All values below are estimates from a machine-learned model of what the named method would give, not calculations or measurements. Some random noise has been added.

At the estimated HSE06 level, the binding energy (drop in energy from two distant neutral defects to one neutral pair) for one Sr atom in place of a host Mo atom with one Ag atom in place of a host Mo atom as its nearest neighbour in monolayer MoS2 is about 0.69 eV.
Within estimated r2SCAN, the interfacial work of separation for TaN-ended Ta2N(11-21) (ε-Fe2N structure) coated with TiN(001), with S at an areal density of 10.8 nm^-2 at the boundary (remark: not checked against measurements) comes to 0.9 J/m².
The estimated r2SCAN+rVV10 functional places the relaxed adhesion energy (work per area to split the interface, minimized over which surface keeps the impurity) for the Au(111)/C49-type TiSi2(010) interface with 9.6e14 S atoms per square centimetre (remark: this method has passed no lab check, and failed one on pairs that react) at 0.38 J/m2.
In the case of rock-salt MgO containing the Se_O substitutional defect and the Sb-on-O substitution as nearest neighbours, the pair binding strength (energy by which the neutral pair lies below its separate neutral constituents) from estimated HSE06 is 0.2 eV.
Within the estimated HSE06 approximation, the pairwise binding energy for As at a site normally held by Si and one Ru atom in place of a host Ge atom on neighbouring sites in SiGe, ordered as zinc blende (the real alloy is random) (remark: all defects neutral) takes the value about 1.6 eV.
Property: pair binding energy (energy of the isolated neutral defects minus that of the neutral pair); system: an interstitial C atom and a vacancy on the Ca sublattice in adjacent positions in the fluorite CaF2 lattice; estimated HSE06 value: 5.9 eV.
For the work of adhesion (energy per area to part the interface into relaxed surfaces, leaving the impurity where the energy is lower) for a layer of Ag(001) on a substrate of HfO2(210) (polar orthorhombic hafnia structure) with Cl at an areal density of 12.3 nm^-2 sandwiched between them (remark: not checked against measurements), the estimated r2SCAN value is about 0.56 J/m2.
The estimated HSE06 number for the pairwise binding energy of an interstitial O atom adjacent to the O_Se substitutional defect in bulk 2H-WSe2 (remark: all defects neutral) is about -0.39 eV.
